MnAl5Ga4 in P4/mmm, (110) surface by an ML model of the study of adsorption in HSE06 (starting from r2SCAN's structures) -> adsorption energy of H by HSE06 -0.10 eV
ScPd₂Ga contact on Si (110), with Sb segregated at the interface by ML-r²SCAN -> interface energy 0.55 J/m²
Na3MoGa3O8 in R-3m by ML-r2SCAN+U -> electron effective mass 3.2 m_e
triclinic Na₂CuAsSe₂Te₂ in P1 by ML-r²SCAN -> shear modulus 9.1 GPa
Ga₀.₂₅In₀.₇₅As/In₀.₈₁₂₅Al₀.₁₈₇₅As₀.₆₈₇₅P₀.₃₁₂₅ grown on InAs₀.₉₃₇₅P₀.₀₆₂₅(110) by ML-HSE06 + spin-orbit coupling (remark: this method failed a lab check) -> hole barrier from the first layer into the second 0.18 eV
paraelectric BaAl₂O₄ by ML-r²SCAN -> predicted band gap 4.55 eV
La2CuIn3 in Pmm2, Cu and La on each other's sites, charge: 0 by ML-r²SCAN -> energy to exchange two nearby atoms 2.42 eV
Ca4Al6WO16 in I-4 by ML-HSE06 -> predicted band gap 5.63 eV
SnBi2Te4 in R-3m, Bi and Sn on each other's sites, charge: 0 by ML-r2SCAN+rVV10 -> energy to exchange two nearby atoms 0.04 eV
ScAsTe3 in Pnma by ML-r2SCAN+rVV10 -> predicted band gap 0.63 eV
BaRaHfTeMo2O12 in P-1, N on Te's site, in the growth that favours it most by ML-r2SCAN+rVV10 with HSE06 band edges (remark: further charges may be stable) -> formation energy with Fermi level in mid gap 3.64 eV
trigonal La₃₈Zn₄P₁₅C₆O₁₁ in P3m1 by ML-r2SCAN+rVV10 -> predicted band gap 0.00 eV